Within ML-r2SCAN, amorphous La₃₃.₁Sr₄.₁B₃.₇O₅₉.₂ (remark: a learned potential made the glass) is found to have a static dielectric constant of 24.0. Within ML-r2SCAN, amorphous Si₃₂.₄Na₁₆.₇O₆.₆N₄₄.₃ (remark: a learned potential made the glass) is found to have a static dielectric constant of 8.6.